These calculated values have been blurred a little, so none is exact.

Modelling Cr migration by the interstitial mechanism in C (Fd-3m, diamond-cubic, charge 0) (remark: At the highest saddle the closed shell isn't the lowest electronic state) with approximate hybrid DFT (HSE06), one finds that the migration barrier in all three dimensions is about 3.2 eV.
Method: approximate DFT (r2SCAN); property: energy of segregation from the germanium interior to the interface; structure: Sn_Ge at the GaAs/Ge(110) heterointerface (1.46×10¹⁴ atoms/cm²); value: about -0.1 eV.
As for Al on Hf's site next to F on O's site in monoclinic HfO2 (P21/c), the association energy (E_F = E_v + E_g/2, positive means attraction) with approximate hybrid DFT (HSE06) comes out at about 0.6 eV.
We report the approximate DFT (r2SCAN) E_seg (relative to bulk Al0.25Ga0.75As) for substitutional C on the As site at the Al0.25Ga0.75As/GaAs(001) interface (0.78×10¹⁴ atoms/cm²) as about -0.06 eV.
Approximate r2SCAN+rVV10 with HSE06 band edges predicts the VBM of MgPSe3 relative to In2Se3-tet for the In2Se3-tet/MgPSe3 vdW heterojunction (remark: this method failed a lab check: barrier for holes) to be about -1.7 eV.
For the CBM of MoTeSe relative to HfS2 for the MoTeSe/HfS2 vdW heterojunction, the approximate r2SCAN+rVV10 with HSE06 band edges value is 0.66 eV.
The approximate DFT (r2SCAN) data give the association energy (C_{O}²⁻ + Ga_{Al}⁰ -> (C_{O}-Ga_{Al})²⁻, positive means attraction) for the Ga_{Al}–C_{O} pair in corundum (alumina) as 0.95 eV.
Based on approximate DFT (r2SCAN), the lowest energy found at a separation of 4.71 Å relative to the nearest-neighbor pair (charge state +1) for Al on Ge's site next to S on Ge's site in diamond-cubic Ge (Fd-3m) is estimated at about 0.77 eV.
The approximate dielectric-dependent hybrid+SOC number for the CBM of PbHf0.25Sn0.75O3 relative to CaHfO3 of the CaHfO3/PbHf0.25Sn0.75O3 interface (substrate: CaHfO3(001)) (remark: this method failed a lab check: barrier for electrons) is about -2.5 eV.
The CBM of In0.875Ga0.125P relative to GaAs0.3125P0.6875 that approximate HSE06+SOC assigns to GaAs0.3125P0.6875/In0.875Ga0.125P on GaAs(001) is about -0.1 eV.
The approximate hybrid DFT (HSE06) prediction for the association energy (neutral pair from neutral constituents, positive means attraction) of Be on Al's site next to C on N's site in wurtzite AlN (P63mc) is 1.4 eV.
The electron Schottky barrier obtained with approximate r2SCAN with HSE06 band edges for HfGe/4H-SiC(000-1) (remark: this method failed its lab check) is about 1.07 eV.
At the approximate hybrid DFT (HSE06) level, the association energy (p-type limit, E_F = E_v, positive means attraction) for the H_{i}–Si_{In} pair in CuAu-I ordered InGaAs2 (atomically ordered alloy) is about -0.22 eV.
Turning to the P_{Se}–O_{Se} pair in 2H-tungsten diselenide, the approximate DFT (r2SCAN) association energy (O_{Se}⁰ + P_{Se}⁰ -> (O_{Se}-P_{Se})⁰, positive means attraction) amounts to about 0.5 eV.
In the case of BaSnF6(01-12) [R-3] with a RhF3(10-14) [R-3c] overlayer, the VBM of RhF3 relative to BaSnF6 from approximate r2SCAN+rVV10 with HSE06 band edges is about 3.00 eV.
